# Neural-network predictions for real and hypothetical materials (not calculations)

Calculations on Zn-site Li in IGZO (ZnInGaO4) (Cmcm) with ML-DD-RSH-CAM (remark: further charges may be stable) yield an acceptor ionization energy (0/1-) of 2.09 eV.

With ML-hybrid DFT (HSE06), we obtain for an interstitial H atom in monoclinic BIT (remark: further charges may be stable) an acceptor ionization energy (0/1-) of 3.62 eV.

Calculations on As on S's site in SnS2 (C2/c) with ML-r²SCAN+rVV10 with HSE06 band edges (remark: further charges may be stable) yield an acceptor ionization energy (0/1-) of 1.59 eV.

Calculations on a S vacancy in ZnCdTeS (R3m) with ML-DD-RSH-CAM (remark: further charges may be stable) yield an acceptor ionization energy (0/1-) of 1.49 eV.

With ML-r²SCAN+rVV10 with HSE06 band edges, we obtain for Sn-site K in ZnSnSbAs (Cc) (remark: further charges may be stable) an acceptor ionization energy (0/1-) of 0.00 eV.

With ML-r²SCAN with HSE06 band edges, we obtain for Gd on the Sn site in Gd4SnO8 (C2/m) (remark: further charges may be stable) an acceptor ionization energy (0/1-) of 1.10 eV.

With ML-r²SCAN+rVV10 with HSE06 band edges, we obtain for an interstitial H atom in Mg2BrCl3 (R-3m) (remark: further charges may be stable) an acceptor ionization energy (0/1-) of 3.85 eV.

Calculations on Hf-site Al in NASICON-type NaHf2(AsO4)3 with ML-r²SCAN with HSE06 band edges (remark: further charges may be stable) yield an acceptor ionization energy (0/1-) of 1.65 eV.